Crystal	Space group	System	Method	Remark	Ionisation energy [eV]
monoclinic Rb4TmSi2Hg2Te10	#4	(0 1 1) face, from the bulk band edges	ML-hybrid DFT (HSE06)	4f levels left out	4.9
(001) Li$_{3}$KGeO$_{4}$ surface	P$\bar{1}$, #2	from the bulk band edges	ML-DFT (r2SCAN)	-	5.3
(100) HfO$_{2}$ surface	I4$_{1}$/amd, #141	from the bulk band edges	ML-hybrid DFT (HSE06)	-	7.8
(010) ScCuRaTe$_{3}$ surface	Cmcm, #63	from the bulk band edges	ML-r2SCAN+rVV10	-	2.2